Predictions of a model fitted to DFT for known or invented materials.

Task: estimate the ML-r2SCAN result for InPdRhTi in I-4m2, #119.
Answer: modulus of rigidity (G) 63 GPa